Estimated by a model fitted to DFT

crystal & method & remark & work of separation [J m-2] \\
\hline
Mo$_5$Ge$_3$(101) [I4/mcm]/V$_2$AlC(0001) [P6$_3$/mmc] junction & ML-r2SCAN+rVV10 & - & 5 \\
La$_2$BiO$_2$(103) [I4/mmm]/SrP(10$\bar{1}$0) [P$\bar{6}$2m] junction & ML-r2SCAN+rVV10 & this method failed a lab check: work of separation & 1.1 \\
Ba$_2$ZrS$_4$(001) [I4/mmm]/KCl(100) [Fm$\bar{3}$m] junction & ML-r2SCAN+rVV10 & - & 0.3 \\
Cu(111) [Fm$\bar{3}$m]/Ni$_2$Si(100) [Pnma] junction & ML-r2SCAN+rVV10 & - & 3.2 \\